InAuNd in P-62m, No. 189 was studied in ML-r2SCAN, where its elastic stiffness C33 equals 104 GPa.

Within ML-r2SCAN, Bi4NiCoTi8 in I4/mcm, No. 140 is found to have an elastic stiffness C33 of 165 GPa.

Hf3Tl2OF12 in R-3m, No. 166 was studied in ML-r2SCAN, where its elastic stiffness C33 equals 92 GPa.

Cu3Pt5 in Pbam, No. 55 was studied in ML-r2SCAN, where its elastic stiffness C33 equals 305 GPa.

Ga5AgSc4 in P4/mmm, No. 123 was studied in ML-r2SCAN, where its elastic stiffness C33 equals 124 GPa.

Ga2PtPd3 in P21/m, No. 11 was studied in ML-r2SCAN, where its elastic stiffness C33 equals 237 GPa.

Within ML-r2SCAN+rVV10, ordered Mg0.5Cd0.5Te0.25S0.75 in C2, No. 5 is found to have an elastic stiffness C33 of 74 GPa.

Within ML-r2SCAN, La2InAu4Al3 in P-4m2 is found to have an elastic stiffness C33 of 136 GPa.

Within ML-r2SCAN, TiFe2Cu6S8 in P-4m2, No. 115 is found to have an elastic stiffness C33 of 96 GPa.

Bi3ZnO7 in P21 was studied in ML-r2SCAN+U, where its elastic stiffness C33 equals 132 GPa.

WV2O8 in P-3m1, No. 164 was studied in ML-r2SCAN, where its elastic stiffness C33 equals 37 GPa.

Within ML-r2SCAN, Cu5LaBa2S6 in C2/m, No. 12 is found to have an elastic stiffness C33 of 106 GPa.

Sn2Re3HfC2 in P3m1, No. 156 was studied in ML-r2SCAN, where its elastic stiffness C33 equals 281 GPa.

Within ML-r2SCAN, Pd4SbAs in Cmc21 is found to have an elastic stiffness C33 of 170 GPa.

Within ML-r2SCAN, NiNd2Si3 in P6/mmm, No. 191 is found to have an elastic stiffness C33 of 192 GPa.

Within ML-r2SCAN, PdLi3Y3Ge2 in P-62m, No. 189 is found to have an elastic stiffness C33 of 107 GPa.

Sr4Cr in R-3m was studied in ML-r2SCAN, where its elastic stiffness C33 equals 29 GPa.

Within ML-r2SCAN, Al3NiMg2 in R-3m, No. 166 is found to have an elastic stiffness C33 of 186 GPa.

ordered BaMg0.5Zn1.5F6 in R-3m, No. 166 was studied in ML-r2SCAN, where its elastic stiffness C33 equals 94 GPa.

Within ML-r2SCAN+U, LaSr2CoO5 in I4/mcm is found to have an elastic stiffness C33 of 196 GPa.

Ra2SiO4 in C2/c, No. 15 was studied in ML-r2SCAN+U, where its elastic stiffness C33 equals 118 GPa.

La3Mg3RhSr2 in P-62m was studied in ML-r2SCAN, where its elastic stiffness C33 equals 48 GPa.

BeCu8 in I4/mmm, No. 139 was studied in ML-r2SCAN, where its elastic stiffness C33 equals 204 GPa.

Within ML-r2SCAN, YMg2In in Pmmn is found to have an elastic stiffness C33 of 89 GPa.

Within ML-r2SCAN, Y2Sc4Te9 in P-3c1 is found to have an elastic stiffness C33 of 79 GPa.

Within ML-r2SCAN+rVV10, GaRhCa2 in R3m, No. 160 is found to have an elastic stiffness C33 of 31 GPa.

Mg4Ga7Ni4SbAu16 in Pc, No. 7 was studied in ML-r2SCAN, where its elastic stiffness C33 equals 159 GPa.

Within ML-r2SCAN, HoAl3Fe12B14 in P3m1 is found to have an elastic stiffness C33 of 412 GPa.

Y2SrGe6 in P-1, No. 2 was studied in ML-r2SCAN, where its elastic stiffness C33 equals 114 GPa.

LiCSO3Br3 in P21/c, No. 14 was studied in ML-r2SCAN+rVV10, where its elastic stiffness C33 equals 21 GPa.

Within ML-r2SCAN, Zn4RhNiLa2 in Amm2, No. 38 is found to have an elastic stiffness C33 of 113 GPa.

Gd2Se2S in C2/m, No. 12 was studied in ML-r2SCAN+rVV10, where its elastic stiffness C33 equals 92 GPa.